Estimated by a model fitted to DFT

compound & symmetry & case & theory & remark & result \\
\hline
SiC & F-43m & In interstitial carrying total charge +1, 3C & ML-r2SCAN & - & long-range migration barrier 2.33 eV \\
monoclinic HfO2 & P21/c & Lu_Hf-O_i complex & ML-predicted HSE06 & shallow levels aren't counted & thermodynamic -1/-3 level above the valence band 2.7 eV \\
β-Ga2O3 & C2/m & complex of Cl at an O site and a P atom occupying a Ga site & estimated HSE06 & - & binding energy when E_F lies at the host's own trapped hole's level -1.14 eV \\
wurtzite GaN & - & nearest-neighbor pair of a Zn atom occupying a Ga site and Ge on the Ga site & ML-estimated HSE06 & - & equilibrium binding energy at the valence band's top 0.18 eV \\
α-Al2O3 & R-3c & 1NN complex of a single Fe atom replacing Al with C substituting for O & estimated HSE06 & shallow levels aren't counted & transition level above valence band (-1/-2) 5.33 eV \\
zinc-blende SiGe & F-43m & Pt substituting for Si and I at a site normally held by Si side by side, an ordered alloy & estimated HSE06 & - & charge-neutral pair binding energy 0.89 eV \\
α-quartz SiO2 & - & Nb at a site normally held by Si in the first coordination shell of the C_Si substitutional defect & surrogate HSE06 & - & E_B (neutral) 0.98 eV \\
wurtzite AlN & P63mc & interstitial H beside substitutional La on the Al sublattice & ML-HSE06 & - & complex binding energy, La_Al(0) + H_i(-1) → La_Al–H_i(-1) 0.34 eV \\
zinc-blende ZnSe & - & zinc at a selenium site beside oxygen on the selenium site & ML-estimated HSE06 & - & binding energy of the pair in charge state +2 0.34 eV \\
hexagonal BN & - & N_B-Li_i complex & estimated HSE06 & - & binding energy in the neutral charge state 2.69 eV \\
monoclinic ZrO2 & - & nitrogen at an oxygen site paired with an extra, interstitial lithium atom & ML-predicted HSE06 & - & stabilization energy of the pair in N_O(+2) + Li_i(+1) → N_O–Li_i(+3) -0.3 eV \\
silicon & - & Sb_int carrying total charge -1 & ML-r2SCAN & - & migration barrier 0.8 eV \\
anatase TiO2 & - & first-neighbour pair formed by one F atom in an interstitial position and the B-on-Ti substitution & estimated HSE06 & - & pair binding energy for a Fermi level at mid-gap 0.31 eV \\
bixbyite Y2O3 & - & nearest-neighbor pair of a C interstitial and a Ga_Y substitution & ML-HSE06 & - & binding energy of the pair in charge state -3 0.63 eV \\